Estimates, from a fitted model

# ML-estimated transverse sound speed [mm/μs]; ML-estimated melting point [kelvins]; ML-estimated atomic volume [Å³/atom]; ML-estimated linear expansion coefficient [10⁻⁶/K]
CaLa2Al2O7 | 4.11 2088 11.79 10.0
Zn2Si0.632Sn0.2Ge0.158Sb0.01 | 2.72 911 17.78 16.2
GeN3 | 3.94 822 12.16 11.6
BeZnSi2P4 | 4.61 1774 17.79 5.1
Cu0.5Ag0.5InTe2 | 1.68 1015 31.1 8.1
BeFe2O4 (beryllium ferrite) | 4.39 1678 9.59 8.3
Ba3Zn3Sb4 | 2.05 1371 31.4 17.0
Cu2.9Ag0.1SbSe4 | 1.98 875 22.7 9.5